{"formula": "tetragonal Ca2AgCo2V2O8(TlO4)", "sg": "I41/acd", "xc": "ML-r²SCAN+U", "estimated band gap [eV]": 1.34}
{"formula": "triclinic Mg8Si8Ni3Rh", "sg": "P1", "xc": "ML-r²SCAN", "estimated band gap [eV]": 0.00}